Rough figures, taken from calculations and perturbed at random

With approximate r2SCAN, we obtain for Br interstitial [+1] in SnO2 (P42/mnm) (rutile) a migration energy (along [0 0 1]) of 0.12 eV.
Calculations on interstitial Zr atoms, q = +4 in YOF (rhombohedral) with approximate r2SCAN (remark: In r2SCAN the search met a form with two or more host atoms on other elements' sites, 3.4 eV under the path's top; The lowest form's or the saddle's largest moves, in the smaller cell and then in HSE06, add up to over 0.8 Å, so HSE06's value is less sure) yield a long-range migration barrier (within the (0 0 1) plane) of 3.5 eV.
With approximate r2SCAN, we obtain for Cu on Ru moving with a neighbouring V_Ru in Ru (P63/mmc) (hcp) a migration barrier (in all three dimensions) of 1.85 eV.
Calculations on the +3 state of Ga on interstitial sites in fluorite CaF2 with approximate HSE06 (remark: r2SCAN's barrier changed by -0.60 eV from the smaller supercell to the larger, so it may not be converged in the cell's size) yield a migration energy (in all three dimensions) of 1.71 eV.
Calculations on interstitial Sb atoms in charge state -1 in La2O3 (P-3m1) (hexagonal) with approximate r2SCAN yield a migration barrier (within the (0 0 1) plane) of 0.33 eV.
Calculations on In_int in charge state +3 in wurtzite GaN with approximate HSE06 (remark: In r2SCAN a form with the displaced host atom further from the guest, or the host further rearranged, lies up to 0.3 eV below the lowest compact form) yield a migration barrier (within the (0 0 1) plane) of 1.2 eV.
With approximate r2SCAN, we obtain for the interstitial Ni atom [+2] in bixbyite Sc2O3 (unpaired electrons: 2) a diffusion barrier (in all three dimensions) of 1.85 eV.
With approximate HSE06, we obtain for interstitial F [+1] in SiC (4H) a migration barrier (within the (0 0 1) plane) of 2.46 eV.
Calculations on Na interstitial carrying total charge +1 in ZnSe (zinc-blende) with approximate r2SCAN yield a diffusion barrier (in all three dimensions) of 1.37 eV.
With approximate HSE06, we obtain for the Ni interstitial, q = 0 in bixbyite Y2O3 a migration enthalpy (in all three dimensions) of 1.61 eV.
With approximate r2SCAN, we obtain for nickel migration by the interstitial mechanism in ZrO2 (P21/c) (monoclinic, charge 0) a migration barrier (within the (1 0 0) plane) of 1.84 eV.
Calculations on the +5 state of interstitial P in SrTiO3 (I4/mcm) (tetragonal) with approximate HSE06 yield an activation energy for migration (in all three dimensions) of 2.75 eV.
Calculations on Ga substituting Al and migrating via a Al vacancy in the -3 charge state in Al2O3 (θ-phase) with approximate HSE06 yield an activation energy for migration (along [0 1 0]) of 2.27 eV.
Calculations on the 0 state of Ni_int in BN (zinc-blende) with approximate r2SCAN yield a rate-limiting migration barrier (in all three dimensions) of 1.19 eV.
Calculations on the interstitial As atom in charge state -1 in Si2N2O (Cmc21) (orthorhombic) with approximate r2SCAN yield a migration barrier (along [0 0 1]) of 0.44 eV.
With approximate HSE06, we obtain for Ru atom at an interstitial site, q = +4 in LiTaO3 (rhombohedral, unpaired electrons: 2) (remark: In r2SCAN the search met a form with two or more host atoms on other elements' sites, 1.9 eV under the path's top) a migration barrier (in all three dimensions) of 2.8 eV.